Predictions of a model fitted to DFT for known or invented materials

When InAs/Al0.125Ga0.875As0.375Sb0.625 on InP0.75Sb0.25(110) is calculated with ML-HSE06 with spin–orbit coupling (remark: this method failed a lab check), the CBO (Al0.125Ga0.875As0.375Sb0.625 relative to InAs) is 0.57 eV.
We ran ML-HSE06 with spin–orbit coupling on the junction between In0.125Ga0.875As0.25Sb0.75 and InxGa1−xAs (x = 0.625), strained to GaSb (001) (remark: this method failed a lab check) and found that its CBO (In0.625Ga0.375As relative to In0.125Ga0.875As0.25Sb0.75) is -0.51 eV.
When GaAs/Al0.5Ga0.5As0.4375Sb0.5625 on GaAs(001) is calculated with ML-HSE06 with spin–orbit coupling (remark: this method failed a lab check), the CBO (Al0.5Ga0.5As0.4375Sb0.5625 relative to GaAs) is 0.23 eV.
When the junction between In0.4375Al0.5625As0.25P0.75 and GaAs1−xPx (x = 0.125), strained to Al0.9375Ga0.0625P (110) is calculated with ML-HSE06 with spin–orbit coupling (remark: this method failed a lab check), the CBO (GaAs0.875P0.125 relative to In0.4375Al0.5625As0.25P0.75) is 0.44 eV.
We ran ML-HSE06 with spin–orbit coupling on GaAs/GaAs0.25P0.75 on InP(001) (remark: this method failed a lab check) and found that its CBO (GaAs0.25P0.75 relative to GaAs) is 0.20 eV.
We ran ML-HSE06 with spin–orbit coupling on the junction between AlP1−xSbx (x = 0.75) and In0.375Al0.625As0.875Sb0.125, strained to AlAs0.125Sb0.875 (001) (remark: this method failed a lab check) and found that its CBO (In0.375Al0.625As0.875Sb0.125 relative to AlP0.25Sb0.75) is -0.32 eV.
We ran ML-HSE06 with spin–orbit coupling on the junction between GaAs1−xSbx (x = 0.75) and In0.4375Al0.3125Ga0.25As0.25P0.75, strained to GaSb (001) (remark: this method failed a lab check) and found that its CBO (In0.4375Al0.3125Ga0.25As0.25P0.75 relative to GaAs0.25Sb0.75) is 0.08 eV.
We ran ML-HSE06 with spin–orbit coupling on the junction between InP1−xSbx (x = 0.375) and InP1−xSbx (x = 0.3125), strained to GaSb (110) (remark: this method failed a lab check) and found that its CBO (InP0.6875Sb0.3125 relative to InP0.625Sb0.375) is -0.07 eV.